{"compound": "NaSiNS", "space_group": "Pca2_1", "method": "ML-DFT-r2SCAN", "estimated bandgap energy [eV]": 4.14}